According to ML-HSE06 hybrid DFT, FrTi3O6 (C2/m) has an estimated energy gap of 0.9 eV.
At the ML model of the study of a defect (r2SCAN+rVV10, against HSE06's band edges, with one trapped carrier's self-interaction removed) level, a lithium substitutional on magnesium (Li_Mg) in Ti5PdMg6Br36 (P321) (remark: further charges may be stable) shows an energy of formation of the defect with the Fermi energy at the gap centre, in the growth limit that favours it of 0.7 eV.
At the ML-RPBE level, Cu2MgGe2 (101) (I4/mmm) shows a RPBE adsorption energy of CO of -0.4 eV.
According to ML-r2SCAN+rVV10, a film of antifluorite Na2Te(110) on tetragonal AgLaOS(001) (remark: this method failed a lab check) has a work of interfacial separation of 0.9 J m-2.
According to ML-r2SCAN+rVV10, a film of orthorhombic YGe3(010) on rhombohedral MnTiO3(10-14) (remark: this method failed a lab check) has a work of interfacial separation of 1.8 J m-2.
According to ML-r2SCAN+rVV10, a-Se-Ag (28 at.% Ag, balance Se) (remark: a learned potential made the glass) has a material density of 5.9 g cm⁻³.
According to ML-DD-RSH-CAM, a samarium antisite on the sulfur site (Sm_S) in Sm4Ge3S12 (R3c) (remark: further charges may be stable; 4f levels left out) has an acceptor ionization energy (0/-) of 2.6 eV.
According to ML-DFT (PBEsol), AlV2TiB4 (P2) has an electron-phonon resistivity at 300 K of 19 micro-ohm cm.